A fitted model's guesses (not first-principles results).

| Compound | Method | Remark | Electron barrier [eV] |
|---|---|---|---|
| Ni(111)/monolayer WSe2 junction | ML-r²SCAN+rVV10 with HSE06 band edges | this method failed a lab check | 0.83 |